Approximate values from a learned model for possibly hypothetical materials (not calculations).

| crystal | symmetry | system | functional | result |
|---|---|---|---|---|
| Sr3Te2Se | P-3m1, trigonal | calculated at 300 K | ML-r2SCAN+rVV10 | isotopically pure lattice thermal conductivity 6.8 W/mK |
| ZnZrN2 | I41/amd, tetragonal | calculated at 300 K | ML-r2SCAN meta-GGA | isotopically pure lattice thermal conductivity 4.9 W/mK |
| KTi2Pb2Se8 | P1 | at 300 K | ML-r2SCAN+rVV10 | isotopically pure lattice thermal conductivity 0.50 W/mK |
| NiSnO3 | C2/m, monoclinic | calculated at 300 K | ML-r2SCAN+U | isotopically pure lattice thermal conductivity 17.5 W/mK |
| ZnIn2SiAs4 | I-42m | at 300 K | ML-r2SCAN+rVV10 | isotopically pure lattice thermal conductivity 13.3 W/mK |
| In3GaP4 | R32, rhombohedral | calculated at 300 K | ML-r2SCAN meta-GGA | isotopically pure lattice thermal conductivity 24.4 W/mK |
| Tl2ScAlS6 | P21/c | at 300 K | ML-r2SCAN meta-GGA | isotopically pure lattice thermal conductivity 0.98 W/mK |
| NdYF3 | C2/m, monoclinic | - | ML-r2SCAN+rVV10 | average LTC at 300 K excluding isotope scattering, from r2SCAN Boltzmann transport calculations 4.8 W/mK |